Machine-learning estimates, not calculations

Task: estimate the ML-predicted HSE06 result for Ca at a La site paired with W on the La site in A-La2O3.
Answer: charge-conserving binding energy for Ca_La(-1) + W_La(-2) → Ca_La–W_La(-3) -0.08 eV

Task: estimate the ML-predicted HSE06 result for a nearest-neighbor pair of substitutional Li on the Si sublattice and As substituting for Si in α-quartz SiO2 (space group P3221).
Answer: binding energy (positive if they attract) (As_Si(+1) + Li_Si(-3) → As_Si–Li_Si(-2)) 3.5 eV

Task: estimate the estimated HSE06 result for a nearest-neighbor pair of a vacant Mo site and Cu in place of one Mo atom in bulk 2H-MoS2.
Answer: association energy for Cu_Mo(-2) + v_Mo(-1) → Cu_Mo–v_Mo(-3) 0.87 eV

Q: What does ML-HSE06 give for Mg replacing a Zn atom next to a P_Zn substitution in B4 ZnO?
A: The binding energy (positive if they attract) (Mg_Zn(0) + P_Zn(+1) → Mg_Zn–P_Zn(+1)) is 0.12 eV.